Neural-network predictions for possibly hypothetical materials (not first-principles results):

ML-r2SCAN predicts that Rb2AlInSe4 in #13 has an electronic permittivity of 4.53.

ML-r2SCAN gives Ac3InO6 in #148 an electronic permittivity by r2SCAN of 3.94.

ML-HSE06 gives EuMn(CO3)2 in #148 an electronic permittivity of 2.99.

ML-HSE06 gives CdZnHf2O6 in Imm2 an electronic permittivity of 4.11.

ML-r2SCAN predicts that Ca2Ru3O8 in #15 has an electronic permittivity by r2SCAN of 7.08.

ML-r2SCAN gives Pb4ZrHfO12 in #65 an electronic permittivity by r2SCAN of 5.63.

ML-r2SCAN and r2SCAN+rVV10 predicts that In5Ga5Se9S6 in #12 has an electronic permittivity of 6.61.

ML-PBEsol+U gives PrTm3Bi4Te12 in P1 an electronic permittivity of 15.1.

ML-r2SCAN predicts that La2CaO4 in #138 has an electronic permittivity of 3.92.

ML-HSE06 gives La6MnRuO14 in #2 an electronic permittivity of 5.00.

ML-HSE06 predicts that Sr(AsF6)F in #176 has an electronic permittivity of 2.05.

ML-r2SCAN predicts that K8SI6 in #161 has an electronic permittivity of 2.71.

ML-HSE06 gives InGaAs2S8 in P222 an electronic permittivity of 4.22.

ML-HSE06 predicts that Pb2ScNbO6 in Fm-3m has an electronic permittivity of 5.90.

ML-HSE06, on the structure from r2SCAN+rVV10 predicts that AgCdSbS3 in #14 has an electronic permittivity in HSE06 of 7.28.

ML-r2SCAN and r2SCAN+rVV10 gives Ba2SrTe2SeS9 in #33 an electronic permittivity of 6.52.

ML-r2SCAN gives BaYAgS3 in #63 an electronic permittivity by r2SCAN of 5.84.

ML-r2SCAN gives thulium(III) telluride (Tm2Te3) in #206 an electronic permittivity of 7.76.

ML-HSE06 predicts that CuIn5S8 in #111 has an electronic permittivity of 5.77.

ML-r2SCAN gives DyLa2O4I in #123 an electronic permittivity of 4.50.

ML-HSE06 predicts that Rb2BaV3S6O24 in #57 has an electronic permittivity of 2.77.

ML-HSE06 gives Ca7PbNb8F48 in R3m an electronic permittivity of 2.18.

ML-HSE06 predicts that murdochite-type Mg6MnO8 has an electronic permittivity of 3.34.

ML-r2SCAN predicts that KHfAs3P2O15 in P-1 has an electronic permittivity of 2.75.